Crystal & Symmetry & Theory & Remark & Result \\
\hline
As2 Ca5 O18 Pt6 Sr4 & P2$_{1}$ & ML-r2SCAN+rVV10 & - & predicted E$_{gap}$ 1.16 eV \\
Mg1 N1 Zr6 (010) surface & P$\bar{1}$ & an ML model of the study of adsorption in HSE06+D4 (starting from r2SCAN's structures) & - & E$_{ads}$(S) from HSE06+D4 -3.88 eV \\
monolayer SnS2 on Os(0001) & - & ML-r2SCAN+rVV10 with HSE06 band edges & this method failed a lab check & n-type SBH 0.76 eV \\
Mg6 N1 P1 Sb2 & Fm$\bar{3}$m & ML-DFT-r2SCAN & - & hole effective mass m$_{h}$* 0.38 m_0 \\